- amorphous Al2O3 with an Au3Hf metal gate, with 2 O/nm² at the interface: ML-DFT-r2SCAN (remark: a learned potential made the glass; this method failed a lab check) EWF 4.57 eV
- crystalline VTiIn2 on amorphous ZrO2: ML-DFT-r2SCAN (remark: a learned potential made the glass; this method failed a lab check) EWF 3.82 eV
- CuSi on amorphous ZrO2: ML-DFT-r2SCAN (remark: a learned potential made the glass; this method failed a lab check) EWF 4.04 eV
- amorphous HfO2 with a Mg3Sr metal gate: ML-DFT-r2SCAN (remark: a learned potential made the glass; this method failed a lab check) EWF 3.21 eV
- amorphous Al2O3 with a Co3Ir metal gate: ML-DFT-r2SCAN (remark: a learned potential made the glass; this method failed a lab check) EWF 4.59 eV
- amorphous Al2O3 with a largely disordered Mg metal gate: ML-DFT-r2SCAN (remark: a learned potential made the glass; this method failed a lab check) EWF 3.30 eV
- amorphous SiO2 with a Nb3Zr metal gate: ML-DFT-r2SCAN (remark: a learned potential made the glass; this method failed a lab check) EWF 3.80 eV
- largely disordered CdTc on amorphous Al2O3 with 2 O/nm² between them: ML-DFT-r2SCAN (remark: a learned potential made the glass; this method failed a lab check) EWF 4.46 eV
- amorphous HfO2 with a crystalline Pt3W metal gate: ML-DFT-r2SCAN (remark: a learned potential made the glass; this method failed a lab check) EWF 4.82 eV
- crystalline MoZrC2 on amorphous Al2O3 with 4.5 O/nm² between them: ML-DFT-r2SCAN (remark: a learned potential made the glass; this method failed a lab check) EWF 4.10 eV
- amorphous ZrO2 with a ZrMo metal gate: ML-DFT-r2SCAN (remark: a learned potential made the glass; this method failed a lab check) EWF 3.74 eV
- amorphous SiO2 with a MnHf metal gate: ML-DFT-r2SCAN (remark: a learned potential made the glass; this method failed a lab check) EWF 3.70 eV
- amorphous HfO2 with a Zr3Lu metal gate: ML-DFT-r2SCAN (remark: a learned potential made the glass; this method failed a lab check) EWF 3.40 eV
- crystalline Hf3WC4 on amorphous HfO2: ML-DFT-r2SCAN (remark: a learned potential made the glass; this method failed a lab check) EWF 3.96 eV
- amorphous HfSiO4 with a crystalline NbTaC2 metal gate: ML-DFT-r2SCAN (remark: a learned potential made the glass; this method failed a lab check) EWF 4.32 eV
- largely disordered Re3Ca on amorphous SiO2: ML-DFT-r2SCAN (remark: a learned potential made the glass; this method failed a lab check) EWF 3.17 eV